According to an ML model of the study of adsorption in HSE06+D4 (starting from r2SCAN's structures), the CoTiSi (100) surface (Pnma) has an adsorption energy of H by HSE06+D4 of -1.00 eV. According to ML-r2SCAN+rVV10, C₁₉H₁₆Y₄O (P-1) has an electron effective mass of 3.4 electron masses. According to ML-r2SCAN+rVV10 with HSE06 band edges, Pnma SrNbO3(100) on P63/mmc K3As(0001) (remark: this method failed a lab check) has an electron barrier of -0.38 eV. At the ML-r2SCAN level, a Fe₃Ti/SiO₂ gate stack (remark: a learned potential made the glass) shows a unrelaxed work of separation of 2.28 J/m². According to ML-r2SCAN+rVV10 with HSE06 band edges, Sn(100) on Ta3N5(110) (pseudobrookite structure) has an electron barrier of 0.25 eV. According to ML-r2SCAN, Fe₂Ba₃Ge₃O₁₂ (Ia-3d) has a shear modulus of 59 GPa. At the ML-r2SCAN+rVV10 level, CdNH₂I (Pmma) shows a formation energy of -0.44 eV per atom. According to ML-r2SCAN+U and HSE06, manganese niobate (Pbcn) has an electronic permittivity of 4.80. At the ML-r2SCAN+U level, PaFeRbO₅ (C2/c) (evaluated at temperature T = 300 K) shows an isotopically pure lattice thermal conductivity of 2.38 W/(m K). At the ML-r2SCAN+rVV10 with HSE06 band edges level, Pb(001) on YTaO4(010) (M′-fergusonite structure) shows an electron barrier of 1.06 eV. According to ML-r2SCAN, a Si/Al₂O₃ gate stack (remark: a learned potential made the glass; this method failed a lab check) has an effective work function of 3.90 eV. At the ML-r2SCAN+rVV10 level, the rhombohedral PdCoO₂(01-12)/tetragonal Si₃Ge(110) [diamond structure (100)] interface (remark: this method failed a lab check) shows a work of separation of 2.20 J/m². At the ML-r2SCAN+rVV10 level, the TlLaS₃ (110) surface (Cmc2₁) shows a surface energy of 0.46 J/m². At the ML-HSE06 with spin–orbit coupling level, the ZnSe/Si₁₋ₓGeₓ (x = 0.3125) interface grown on In₀.₆₂₅Al₀.₃₇₅P(001) (remark: this method failed a lab check) shows a hole barrier from the first layer into the second of -1.00 eV. At the ML-r2SCAN level, a neutral H-site vacancy (V_H) in Ti₄C₂H (Fd-3m) (H-rich limit) shows a formation energy of 1.58 eV. At the ML-r2SCAN level, the Eu₂Al₈Si₄BiB (114) surface (I-4m2) shows a work function of 4.10 eV. According to ML-r2SCAN, Ba₃SiO₈PH (C2) has a static dielectric constant of 11.3. According to ML-HSE06 with spin–orbit coupling, the GaAs₀.₁₈₇₅P₀.₂₅Sb₀.₅₆₂₅/HgₓMg₁₋ₓS (x = 0.0625) interface grown on GaAs(001) (remark: this method failed a lab check) has an electron barrier from the first layer into the second of -0.03 eV. According to ML-r2SCAN, without spin-orbit coupling, over all directions, Bi₃La₄AsO₁₃ (P-1) has an electron effective mass of 1.02 electron masses. According to ML-r2SCAN+rVV10, amorphous Sb6In6Se88 (remark: a learned potential made the glass) has a formation energy of -0.03 eV/atom. At the ML-r2SCAN+rVV10 with HSE06 band edges level, cubic ZrOS(110) on cubic ErAuSn(100) (remark: 4f levels left out) shows a valence offset (film less substrate) of -3.03 eV. At the ML-HSE06 on a learned potential's paths level, Zn migration by the interstitial mechanism in Mg24MnZn7Se32 (R3m) (charge: 2, path: the easiest) shows a migration barrier of 0.81 eV. At the ML-r2SCAN with HSE06's shift level, amorphous La47K29Si24 oxide (remark: a learned potential made the glass; this method failed a lab check) shows an estimated Tauc gap of 5.26 eV. According to ML-r2SCAN+D4, Ga₂ZnP₂S (Cmc2₁) has an estimated band gap of 2.08 eV. According to ML-PBEsol, the Mg₈SiGe₃O₁₆ (11-20) surface (R-3) has a surface energy of 1.49 J/m². At the ML model of the study of adsorption in HSE06 (starting from r2SCAN's structures) level, the Zn₂CoSi (201) surface (P4₂/mnm) shows an adsorption energy of H by HSE06 of -0.49 eV. At the ML-r2SCAN level, the Ga_Hf + Hf_Ga antisite pair in Hf₄GaSe₈ (F-43m) (charge: 0) shows an energy to exchange two nearby atoms of 1.59 eV. According to ML-HSE06, MoLi₆N₄ (P4₂/nmc) has an electronic permittivity of 4.57. At the ML-r2SCAN+rVV10 with HSE06 band edges level, R-3m RbNdO2(0001) on R-3m BaSiF6(11-20) (remark: 4f levels left out) shows a valence offset (film less substrate) of 7.04 eV. At the ML-r2SCAN+U level, Mo₂CrF₉ (Cmcm) shows an estimated band gap of 2.63 eV. According to ML-r2SCAN+rVV10, Mg4ZnO5 (I4/m) has a bulk modulus of 178 GPa. At the ML-r2SCAN+D3 level, a-SbO (atomic ratio Sb:O = 29:71) (remark: a learned potential made the glass) shows a formation energy of -1.75 eV/atom.